Approximate values: calculated results with some random noise added.

The (+4/+3) defect level above the top of the valence band that approximate r2SCAN assigns to lanthanum substituting for zirconium paired with nitrogen substituting for oxygen in monoclinic ZrO2 (P2_1/c) (remark: the host may rearrange around La_Zr–N_O(+4)) is about 0.1 eV.
Approximate PBE0 predicts the Eb for (V_O–V_O)^{-2} from V_O^{-2} + V_O^{0} (isolated defects minus complex) for the oxygen vacancy paired with the oxygen vacancy in HfSiO4 (I4_1/amd) to be 0.3 eV.
At the approximate HSE06 level, the metastable (+2/+1) defect level below the bottom of the conduction band for silicon substituting for gallium paired with the hydrogen interstitial in CuAu-I ordered In0.5Ga0.5As (P-4m2, an ordered alloy) (remark: Si_Ga–H_i(+2) can rearrange into a lower defect) is -0.09 eV.
Entry for YB2 deposited on H-terminated diamond(100) (remark: this method failed its lab check): approximate r2SCAN with HSE06 band edges p-type SBH = about 1.41 eV.
At the approximate r2SCAN level, the highest solute-jump saddle-point energy Esp for vacancy-mediated indium diffusion on the ruthenium sublattice in Ru is about 1.39 eV.
Question: For Li migration by the interstitial mechanism in SiGe (F-43m, ordered zinc-blende, charge +1), what is the migration barrier for 3D diffusion in approximate r2SCAN? Answer: 0.2 eV.
We consider a substitutional phosphorus impurity paired with the nickel interstitial in Si, for which the approximate HSE06 Eb for neutral defects (isolated defects minus complex) is about -0.1 eV.
In approximate r2SCAN, the interface segregation energy with respect to a bulk-like site in Si0.5Ge0.5 associated with nitrogen occupying Ge or Si lattice sites at the interface of Si0.5Ge0.5 on (111)-oriented silicon (1.95×10¹⁴ per cm²) (remark: another sort of site lies lower; the alloy is an ordered stand-in) is -0.27 eV.
When a LaP(100)/YPtSb(100) stack is treated with approximate r2SCAN+rVV10, the separation work is 1.61 J/m².
According to approximate HSE06, the ΔEm for migration in the (0 0 1) plane for interstitial iron (Fe_i) diffusion in ZnO (q=+3, unpaired electrons: 5) (remark: In r2SCAN a form with the displaced host atom further from the guest, or the host further rearranged, lies up to 0.3 eV below the lowest compact form) equals 0.9 eV.
For substitutional Sb on Si site 4 of plane 3, with 4 Si nearest neighbors, in sample 14 of an amorphous Ti0.50Si0.50 contact to Si, the approximate HSE06 (VASP, unrelaxed) n-SBH change is about -0.4 eV.
For chlorine substituting for carbon paired with a carbon self-interstitial in 4H-SiC (P6_3mc) (remark: Cl_C–C_i(+1) has rearranged away from the named sites; Cl_C–C_i(0) has rearranged away from the named sites), we find the approximate HSE06 (+1/0) defect level above the top of the valence band to be 3.23 eV.
Note that the approximate HSE06 (+1/0) defect level below the bottom of the conduction band for Ga on Si's site next to S on O's site in alpha-quartz SiO2 (P3221) is 5.5 eV.
Here the unrelaxed work of adhesion for a Cu(100) contact to ZrS3 monolayer (remark: the sheet didn't stay whole) is given by approximate r2SCAN+rVV10 as 2.32 J/m².
